Values estimated by a neural network for possibly hypothetical materials (not simulated directly):

With ML-HSE06, we obtain for interstitial Y in NaY11O12F12 in C2/m (remark: further charges may be stable) an E(-1/0) - E_VBM of 4.9 eV.
Calculations on a tungsten dopant on a tantalum site in lithiowodginite (LiTa3O8) with ML-HSE06 (remark: further charges may be stable) yield an E(-1/0) - E_VBM of 4.2 eV.
Calculations on a titanium dopant on a germanium site in Ag2BeGeS4 in I-4 with ML-r2SCAN with HSE06 band edges (remark: further charges may be stable) yield an E(-1/0) - E_VBM of 2.0 eV.
Calculations on a nitrogen dopant on a sulfur site in BS in R-3m with ML-r2SCAN+rVV10 with HSE06 band edges (remark: further charges may be stable) yield an E(-1/0) - E_VBM of 0.7 eV.
With ML-r2SCAN+rVV10 with HSE06 band edges, we obtain for a magnesium dopant on a gallium site in InGaAlP3 in Imm2 (remark: further charges may be stable) an E(-1/0) - E_VBM of 0.0 eV.
With ML-r2SCAN with HSE06 band edges, we obtain for a carbon dopant on a nitrogen site in Li8N2Te in I41md (remark: further charges may be stable) an E(-1/0) - E_VBM of 2.0 eV.
Calculations on a vacant nitrogen site in ZnSi2SnN4 in P1 with ML-HSE06 (remark: further charges may be stable) yield an E(-1/0) - E_VBM of 2.3 eV.
With ML-HSE06, we obtain for interstitial H in As2S3 in P-1 (remark: further charges may be stable) an E(-1/0) - E_VBM of 1.6 eV.
With ML-HSE06, we obtain for a tin dopant on a bismuth site in Ba2Bi2O5 in P21/c (remark: further charges may be stable) an E(-1/0) - E_VBM of 1.7 eV.
With ML-r2SCAN+rVV10 with HSE06 band edges, we obtain for a manganese dopant on a protactinium site in Pa2SeO7 in Pmn21 (remark: further charges may be stable) an E(-1/0) - E_VBM of 1.3 eV.
With ML-DD-RSH-CAM, we obtain for a gallium dopant on an aluminum site in Al2SiTe in I-42d (remark: further charges may be stable) an E(-1/0) - E_VBM of 1.6 eV.
Calculations on a tungsten dopant on a hafnium site in HfO2 in P21/c with ML-PBE0 (remark: further charges may be stable) yield an E(-1/0) - E_VBM of 5.2 eV.
With ML-HSE06, we obtain for a carbon dopant on a phosphorus site in ZnSiP2 in I-42d (remark: further charges may be stable) an E(-1/0) - E_VBM of 0.0 eV.
Calculations on scandium on the strontium site in Sr3Sc2P4 in C2/c with ML-r2SCAN+rVV10 with HSE06 band edges (remark: further charges may be stable) yield an E(-1/0) - E_VBM of 2.0 eV.
With ML-DD-RSH-CAM, we obtain for antimony on the aluminum site in Al4FeSbAs5 in Pca21 (remark: further charges may be stable) an E(-1/0) - E_VBM of 1.5 eV.
With ML-HSE06, we obtain for a boron dopant on a carbon site in C12H10Dy2O16 in P-1 (remark: further charges may be stable; 4f levels left out) an E(-1/0) - E_VBM of 1.7 eV.
With ML-HSE06, we obtain for a magnesium dopant on a sulfur site in CaS in Fm-3m (remark: further charges may be stable) an E(-1/0) - E_VBM of 3.2 eV.
Calculations on a vacant oxygen site in CaYCrNbO6 in Pc with ML-HSE06 (remark: further charges may be stable) yield an E(-1/0) - E_VBM of 1.6 eV.
With ML-r²SCAN, we obtain for a zirconium dopant on an aluminum site in AlN in P63mc (remark: further charges may be stable) an E(-1/0) - E_VBM of 5.2 eV.
Calculations on a vanadium dopant on a copper site in Cu3PS4 in Pmn21 with ML-r2SCAN with HSE06 band edges (remark: further charges may be stable) yield an E(-1/0) - E_VBM of 1.7 eV.
With ML-r2SCAN+rVV10 with HSE06 band edges, we obtain for a vacant carbon site in C16H12CdO5 in P2/c (remark: further charges may be stable) an E(-1/0) - E_VBM of 3.4 eV.
With ML-HSE06, we obtain for magnesium on the indium site in MgInGeAs3 in Cm (remark: further charges may be stable) an E(-1/0) - E_VBM of 0.0 eV.
With ML-DD-RSH-CAM, we obtain for a vacant silver site in Ag2MgSiTe4 in I-42m (remark: further charges may be stable) an E(-1/0) - E_VBM of 0.1 eV.
With ML-DD-RSH-CAM, we obtain for a silicon dopant on a nitrogen site in Ba(N3)2 in P21/m (remark: further charges may be stable) an E(-1/0) - E_VBM of 3.5 eV.
With ML-r2SCAN with HSE06 band edges, we obtain for a nitrogen dopant on an oxygen site in NaAuO2 in P21/c (remark: further charges may be stable) an E(-1/0) - E_VBM of 2.5 eV.
With ML-r2SCAN with HSE06 band edges, we obtain for a vacant scandium site in ordered Sc0.125Ga0.875N in Cm (remark: further charges may be stable) an E(-1/0) - E_VBM of 1.8 eV.
Calculations on a promethium dopant on a lithium site in LiLuTe2C9S6 in P-1 with ML-r2SCAN+rVV10 with HSE06 band edges (remark: further charges may be stable; 4f levels left out) yield an E(-1/0) - E_VBM of 1.3 eV.
Calculations on an aluminum dopant on a zinc site in Sr2ZnSbP in Cmc21 with ML-DD-RSH-CAM (remark: further charges may be stable) yield an E(-1/0) - E_VBM of 0.9 eV.
Calculations on a carbon dopant on a tellurium site in Bi2Te3 in R-3m with ML-r2SCAN+rVV10 with HSE06 band edges (remark: further charges may be stable) yield an E(-1/0) - E_VBM of 0.2 eV.
With ML-r2SCAN+rVV10 with HSE06 band edges, we obtain for a radium dopant on a barium site in Ba2CaAl2P4 in C2/m (remark: further charges may be stable) an E(-1/0) - E_VBM of 1.4 eV.
With ML-r2SCAN with HSE06 band edges, we obtain for a magnesium dopant on a gallium site in ordered Ga0.5Al0.5P in Cm (remark: further charges may be stable) an E(-1/0) - E_VBM of 0.1 eV.
Calculations on W on Nb's site in Li3NbO4 in I-43m with ML-HSE06 (remark: further charges may be stable) yield an E(-1/0) - E_VBM of 4.9 eV.